Learned estimates of DFT results for possibly hypothetical materials (not simulated directly):

the interface of GaAs₁₋ₓSbₓ (x = 0.5) with HgₓMg₁₋ₓSe (x = 0.25) on InP(001) was studied in ML-HSE06+SOC (remark: this method failed a lab check), where its valence band offset ΔE_v (positive if lower in the second layer) equals 1.54 eV.
Within ML-r2SCAN, HfCu₂ in Cmcm is found to have a direction-averaged coefficient of linear thermal expansion (CLTE) at 300 K of 11.4 ×10⁻⁶ K⁻¹.
Sn₇Te₇Ir₂Pb₇Se₁₀ in P6₃ (temperature: 300 K) was studied in ML-r2SCAN, where its phonon thermal conductivity of the isotopically pure crystal equals 0.48 W m⁻¹ K⁻¹.
Within ML-r2SCAN, Y₂Ag₃Al₅ in Ibam is found to have a free-carrier plasma frequency of 4.08 eV.
Zn₂HgSb₃Cl₂₁ (10-1) in C2 was studied in ML-r²SCAN+rVV10, where its E_vac − E_VBM equals 7.95 eV.
LaBa4 in I4/m was studied in ML-r2SCAN, where its free-carrier plasma frequency equals 1.63 eV.
ZnTi(GaO₃)₂ (01-12) in R-3 was studied in ML-r2SCAN, where its E_vac − E_VBM equals 6.88 eV.
Within ML-HSE06+SOC, the interface of AlₓGa₁₋ₓN (x = 0.25) with AlₓGa₁₋ₓSb (x = 0.875) on GaN(10−10) (remark: this method failed a lab check) is found to have a valence band offset ΔE_v (positive if lower in the second layer) of -1.75 eV.
A Br(Se) center in Cs₂La₂CeSe₆ in C2/m (at the allowed chemical potentials that minimize its formation energy) was studied in ML-r²SCAN+rVV10 with HSE06 band edges (remark: further charges may be stable), where its energy of defect formation with the Fermi level at the gap centre equals -0.09 eV.
Within ML-HSE06, ZnAlCrS4 in P3m1 is found to have an estimated E_gap of 2.38 eV.
Within ML-DD-RSH-CAM, Te vacancy in Ba2Ge4Te3Se7 in Cc (remark: further charges may be stable) is found to have an acceptor level (1-/0) above E_v of 1.61 eV.
an Ag(001)/ZnAl₂O₄(001) stack was studied in ML-r²SCAN+rVV10 (remark: this method failed a lab check), where its work of separation equals 0.75 J m⁻².